Surrogate-model predictions.

[ML-r2SCAN+rVV10] Sr₃Al₂O₆ (P4̄2m): rigidity modulus = 53 GPa
[ML-r2SCAN+rVV10] Ba₂N₂At (C2/c): rigidity modulus = 17.0 GPa
[ML-r2SCAN] NaPt₂O₆ (P3̄1m): rigidity modulus = 30.6 GPa
[ML-r2SCAN] KAu₃Mn(CN)₆ (P312): rigidity modulus = 9.1 GPa
[ML-r2SCAN] YRu₁₀Sc₂ (Immm): rigidity modulus = 67 GPa
[ML-r2SCAN+rVV10] ZrSnSe₃ (P2₁/m): rigidity modulus = 17.4 GPa
[ML-r2SCAN] BaCaSN (Cmcm): rigidity modulus = 27.3 GPa
[ML-r2SCAN] Ti₃Nb₂Mo₂ (C2/m): rigidity modulus = 42.5 GPa
[ML-r2SCAN+U] Ni₃(Se₂O₇)(SeO₄)₂ (P6₃): rigidity modulus = 32.2 GPa
[ML-r2SCAN] MoTiAl₄ (F222): rigidity modulus = 90 GPa
[ML-r2SCAN] Ca₂La₆Cd (P2₁/m): rigidity modulus = 13.1 GPa
[ML-r2SCAN] LiMo2O6 (Immm): rigidity modulus = 100 GPa